# Learned estimates of DFT results for real and hypothetical materials (not first-principles results)

[ML-r²SCAN] V3Fe5Zn2 (001) (P4/mmm): surface energy = 1.82 J/m2
[ML-r²SCAN] CdZr4(BiO4)6 (10-11) (R-3), from the bulk band edges: ionization energy = 7.49 eV
[ML-HSE06] Rb2Gd2U3ZnO15 (P1): predicted band gap = 2.29 eV
[ML-r²SCAN] YGa7 (10-17) (R-3m): surface energy = 0.64 J/m2
[ML-r2SCAN+rVV10] amorphous Bi66Al34 oxide (remark: a learned potential made the glass): density = 7.17 g/cm³
[ML-r2SCAN on a learned potential's paths] iron disilicide (FeSi2) (I4/mcm), migration of the Si interstitial, path: the easiest: migration barrier = 0.68 eV
[ML-r²SCAN] Ta6Mn5Ru (Immm): phonon-limited resistivity at 300 K = 11.4 μΩ cm
[ML-r2SCAN+rVV10] tantalum(IV) sulfide (TaS2) (P-3m1), neutral Ta vacancy, Ta-rich: defect formation energy = 2.98 eV
[ML-r2SCAN+rVV10] Bi(0001) on TaN-terminated Ta2N(−12−11) (remark: this method failed a lab check): work of separation = 1.52 J/m²
[ML-r2SCAN+rVV10 with HSE06 band edges] MgTe (P63mc), Mg vacancy, in the growth that favours it most (remark: further charges may be stable): formation energy with Fermi level in mid gap = 1.34 eV
[ML-r²SCAN] K3NiNp2O9 (P-3m1), (01-13) surface, from the bulk band edges: ionization energy = 5.59 eV
[ML-HSE06 + spin-orbit coupling] MgS0.8125Te0.1875/Zn0.9375Mg0.0625Se interface grown on Ge(001) (remark: this method failed a lab check): hole barrier from the first layer into the second = -0.35 eV
[ML-r2SCAN+rVV10] C22H28F2S9 (C2): hole mass = 11.7 m_e
[ML-HSE06 on a learned potential's paths] portlandite (slaked lime), H vacancy migration, ion charge: 2, path: the easiest: migration barrier = 0.50 eV
[ML-r2SCAN+U] Tl2NiPtO6 (C2/m): bulk modulus = 158 GPa
[ML-r²SCAN] Ta4Ir13Ag3 (001) (P4/mmm): surface energy = 0.96 J/m2